Neural-network predictions for real and hypothetical materials (not calculations):

Compound, Symmetry, System, Method, Remark, Result
Hf2TeO6, "P21/c, monoclinic", -, ML-r²SCAN+rVV10, -, mean electron mass 1.4 electron masses
K2TiTe3 (potassium titanium telluride), "C2/m, monoclinic", -, ML-r²SCAN+rVV10, -, hole mass 0.8 m_e
Mg-Zn compound MgZn7, "Fm-3m, cubic", -, ML-r²SCAN, -, plasma frequency 9.6 eV
SrLa4Zr3O13 (strontium lanthanum zirconium oxide), "P-3, trigonal", (10-10) surface plane, ML-r²SCAN, -, ionization potential 5.4 eV
CuSi2Te4, Pm, -, ML-r²SCAN, -, predicted band gap 0.0 eV
ZrRu (110)/CaF2 (110), -, -, ML-r²SCAN+rVV10 with HSE06 band edges, this method failed a lab check, electron barrier 2.3 eV
TiGe2/β-Ga2O3 (001) stack, -, -, ML-r²SCAN with HSE06 band edges, this method failed a lab check, electron barrier 0.0 eV
stack of two ThNbS4 monolayers, -, -, ML-r²SCAN+rVV10, this method failed a lab check, work of separation 0.29 J/m²